Surrogate-model predictions

Task: estimate the ML-estimated r2SCAN result for Ca migration by the vacancy mechanism in SiC in F-43m (3C, on Si's site, paired with a vacancy of Si, charge -4).
Answer: migration barrier 4.32 eV